Neural-network predictions for real and hypothetical materials (not first-principles results).

When the neutral point defect V(C) in Hf2C (P-3m1, no. 164) is calculated with ML-DFT-r2SCAN, the change in net magnetic moment per vacancy is 0.00 μ_B. We ran ML-DFT-r2SCAN on La4Cu4O4C3S (Fdd2, no. 43) and found that its IIR of the strongest band is 2786 km/mol. We ran ML-r2SCAN+U on Fe5Nb(PO4)6 (P1, no. 1) (for T = 300 K) and found that its off-diagonal contribution to lattice thermal conductivity in percent is 24. When Co16La47Sn (Cm) is calculated with ML-DFT-r2SCAN, the absolute value of the spin polarization at EF is 2 %. We ran ML-r2SCAN+rVV10 on ordered Ba0.5Sr0.5RhMo (P4mm, no. 99) and found that its solar absorptivity of the opaque material is 48 %. We ran ML-DFT-r2SCAN on Ti6AlSi8N (P6/mmm) and found that its vibrational Helmholtz energy A_vib at 200 K is 47 meV/atom. When a (001)-oriented surface of KAl(NH2)4 (P4/n, no. 85) (from the bulk band edges) is calculated with ML-r2SCAN+rVV10, the EA is 0.6 eV. We ran ML-DFT-r2SCAN on RbNa2AuO2 (I4mm, no. 107) and found that its volumetric mass density is 5.3 g cm⁻³. We ran ML-DFT-r2SCAN on ZrMnAgP (P21/c, no. 14) and found that its ρλ is 37 ×10⁻¹⁶ Ω m². We ran ML-DFT-r2SCAN on CuOAg (F-43m, no. 216) and found that its polaron effective mass m*p (electron) is 0.8 m_e. When Al16Fe6CoNi6 (I4/mmm) is calculated with ML-DFT-r2SCAN, the magnetic moment per atom is 0.00 μ_B/atom. When LuZrO3F (R3m, no. 160) is calculated with ML-DFT-r2SCAN, the polaron effective mass m*p (electron) is 9 m_e.